Surrogate-model predictions

Formula	Theory	Remark	Ideal work of separation [J/m2]
Nb(100) on SrSi6N8(100)	ML-r2SCAN+rVV10	this method failed a lab check: work of separation	3.05
TaO2(110) on Cu2ZnSiTe4(110)	ML-r2SCAN+rVV10	this method failed a lab check: work of separation	0.94
Zr3GeO8(101) on BaTiF6(11-20)	ML-r2SCAN+rVV10	-	1.18
Im-3m Fe(110) on P63mc Ru7B3(10-10)	ML-r2SCAN+rVV10	-	4.83
trigonal SiO2(10-11) on Mg2Sn(110)	ML-r2SCAN+rVV10	-	2.3
TiRe(111) on ZrN(100)	ML-r2SCAN+rVV10	-	3.38
Ti5Al2C3(0001) on MoSi2(001)	ML-r2SCAN+rVV10	-	4.39
Ti(0001) on LaInO3(100) (orthorhombic perovskite structure)	ML-r2SCAN+rVV10	this method failed a lab check: a work of adhesion's change between two substrates	3.96
AlF3(01-12) on ScNbO4(010)	ML-r2SCAN+rVV10	-	1.13
WSi2(001) on Ti(10-11)	ML-r2SCAN+rVV10	-	4.52
Pt(111) bonded to ZnTiO3(0001) (ilmenite type)	ML-r2SCAN+rVV10	this method failed a lab check: a work of adhesion's change between two substrates	1.18
I4/mmm WSi2(101) on P63/mmc NiSb(10-10)	ML-r2SCAN+rVV10	-	1.7
Ta2Se(001) on SrTl(110)	ML-r2SCAN+rVV10	-	0.82
Ta(110) bonded to WC-terminated W2C(110) (ζ-Fe2N type)	ML-r2SCAN+rVV10	this method has passed no lab check, and failed one on pairs that react	5.16
PrScO3(100) on Cs2O(10-14)	ML-r2SCAN+rVV10	-	0.94
ZnIn2Te4(100) on ZnAl2Te4(100)	ML-r2SCAN+rVV10	-	1.2